amorphous SiO2/HfO2 interface modified by an oxide layer of 75 at.% Tb and 25 at.% Te on a cation basis / ML-r²SCAN (remark: a learned potential made the glass; this method failed a lab check; the HfO2 is largely crystalline) / threshold voltage shift: -0.43 V
amorphous SiO2/HfO2 interface modified by an oxide layer of 50 at.% Al and 50 at.% Sn on a cation basis / ML-r²SCAN (remark: a learned potential made the glass; this method failed a lab check; the HfO2 is largely crystalline) / threshold voltage shift: 0.05 V
amorphous SiO2/HfO2 interface modified by an oxide layer of 75 at.% C and 25 at.% Ga on a cation basis / ML-r²SCAN (remark: a learned potential made the glass; this method failed a lab check; the HfO2 is largely crystalline) / threshold voltage shift: -0.37 V
amorphous SiO2/HfO2 with an oxide layer of 50% Rb and 50% Ra / ML-r²SCAN (remark: a learned potential made the glass; this method failed a lab check; the HfO2 is largely crystalline) / threshold voltage shift: -1.79 V
amorphous SiO2/HfO2 interface modified by an oxide layer of 50 at.% Mg and 50 at.% Pm on a cation basis / ML-r²SCAN (remark: a learned potential made the glass; this method failed a lab check; the HfO2 is largely crystalline) / threshold voltage shift: -0.46 V
amorphous SiO2/HfO2 stack with a layer of radium oxide / ML-r²SCAN (remark: a learned potential made the glass; this method failed a lab check; the HfO2 is largely crystalline) / threshold voltage shift: -1.12 V
amorphous SiO2/HfO2 interface modified by an oxide layer of 50 at.% Al and 50 at.% La on a cation basis / ML-r²SCAN (remark: a learned potential made the glass; this method failed a lab check; the HfO2 is largely crystalline) / threshold voltage shift: -0.35 V
amorphous SiO2/HfO2 stack with a layer of tantalum oxide / ML-r²SCAN (remark: a learned potential made the glass; this method failed a lab check; the HfO2 is largely crystalline) / threshold voltage shift: -0.22 V